These calculated values have been blurred a little, so none is exact.

With exchange and correlation described by approximate HSE06 hybrid DFT, the migration barrier in all three dimensions for C(i) diffusion in zinc-blende BN (q = +2) is about 1.51 eV.
The VBO (bottom layer − the top layer) that approximate r2SCAN+rVV10 with HSE06 band edges assigns to a vertical GaTe/MoSTe heterostructure of monolayers (remark: this method failed a lab check: barrier for holes) is 0.95 eV.
For a system consisting of diffusion of the W(Al)-Vac(Al) complex in fcc Al, the approximate r2SCAN meta-GGA energy of the highest saddle point for an impurity jump is about 3.0 eV.
For Pt(Si)–S(Si) in Si-I, the approximate r2SCAN meta-GGA E_bind (isolated defects minus complex) for Pt(Si)¹⁻ + S(Si)¹⁺ -> (Pt(Si)-S(Si))⁰ is 1.5 eV.
Density functional theory with approximate r2SCAN meta-GGA puts the metastable (2+/1+) charge transition level above the VBM for Al(Hf)–N(O) in HfO2 (Pca21, #29) at about 1.21 eV.
Here the segregation energy per point defect for the W Σ3(112) GB with interstitial H (site 1) and substitutional Si (large-volume site) in a 3× supercell is given by approximate HSE06 (Ansatz, on a learned potential's structure, mesh ang: 24) as -0.3 eV.
The approximate r2SCAN meta-GGA upper bound on the 3D migration barrier for P(i) diffusion in orthorhombic YF3 (q = -1) is about 1.2 eV.
Based on approximate HSE06 + spin-orbit coupling, the segregation energy E_seg from the bulk for S substituting for Si in plane 5 (site 8, 4 Si neighbors) at the a-Ti0.50Si0.50/Si interface, wide sample 1 is estimated at -0.2 eV.
We consider the Sc-on-Ga or Sc-on-In substitutional defect at the interface of In0.5Ga0.5As on (001) InP (1.43×10¹⁴ per cm²), for which the approximate HSE06 hybrid DFT segregation energy from bulk In0.5Ga0.5As is about -0.17 eV.
Q: What is the approximate r2SCAN meta-GGA E(d = 3.61 Å) − E(nearest pair) for q = 0 (lowest found) for Al on Si's site next to P on C's site in 4H-SiC (P63mc)? A: 0.0 eV.
